## In3AlP4 (#121), Si_P, in the growth limit that most favours this defect
ML-r²SCAN with HSE06 band edges results
remark: further charges may be stable
defect formation energy E^f for a mid-gap Fermi level: 1.06 eV

## K2Ba2NpO6 (#12)
ML-r²SCAN+U results
electron effective mass: 18.4 m_e

## InTiWN2 (#63)
ML-GGA-PBEsol results
K0: 187 GPa

## Ag2GeTeS2 (#44)
ML-r²SCAN results
ε(0): 12.4

## amorphous Al0.5Si0.32La0.18O0.973N0.458
ML-r²SCAN results
remark: a learned potential made the glass
predicted Eg (with band tails): 3.14 eV

## Ca6C2SeS (#221), (111) surface plane
ML-GGA-PBEsol results
E_vac − EF: 2.90 eV

## Hf3SiAl3Sn2 (#189)
ML-r²SCAN results
predicted E_gap: 0.00 eV

## Ni2Rh2Zn (#12), (131) surface plane
ML-r²SCAN+rVV10 results
surface energy per unit area: 2.19 J/m2

## V4MoRu3 (#33)
ML-r²SCAN results
rigidity modulus: 108 GPa

## amorphous Si0.59B0.41O1.419N0.25
ML-r²SCAN results
remark: a learned potential made the glass
DC dielectric constant: 4.04

## β-Al1.5In0.25Ga0.25O3/β-AlGaO3 heterostructure on β-Al0.5In0.25Ga1.25O3(001)
an ML model of a dielectric-dependent hybrid+SOC results
remark: this method failed a lab check
conduction-band edge of β-AlGaO3 above that of β-Al1.5In0.25Ga0.25O3: 0.00 eV

## amorphous TiO0.819N0.787
ML-r²SCAN results
remark: a learned potential made the glass
DC dielectric constant: 36.7